Estimates, from a fitted model

# ML-estimated bandgap [eV]; ML-estimated atomic volume [Å³ per atom]; ML-estimated Debye temperature Θ_D [K]
Cs2Ag0.8Na0.2BiBr6 = 2.17 36 140
Zn0.25Cu1.75O4Se = 2.33 12.8 330
Pb0.3Ge0.2S0.8Te0.7 = 1.09 27 170
AsCHoO = 1.41 16.9 250
AlCu(PTe3)2 = 1.07 28 160
LaErCuO3 = 2.71 14.6 350
Ca3SbCl3 = 2.91 29 290
MnSiS3 = 2.87 20 290
Cs2TePbICl7 = 2.37 34 130
Ga2.7Al0.3SiAg3Se8 = 2.25 24 200
GaNdO2 = 2.11 15.4 330
MnI2O5.94Te0.06 = 3.10 15.1 240
Ag3CuO2 = 1.77 15.9 140
Y1.84Tm0.16Li0.3O2.92 = 5.88 14.1 470
Cu1.9Ni0.1GaAlS4 = 2.60 18.6 360
Zn2NH = 2.48 12.3 340
CrMg3As4 = 0.74 23 270
AgAl4InSe8 = 2.33 25 230
NdAs3O9 = 4.69 13.3 390
Ag3SbS2.95O0.05 = 1.91 22 130
Y4Ti(TeS)4 = 0.21 27 230
Ca3.36Ho0.64Bi3 = 0.28 31 190
Tl4SbAs3Se7 = 1.19 28 140
RhPS = 1.38 15.0 500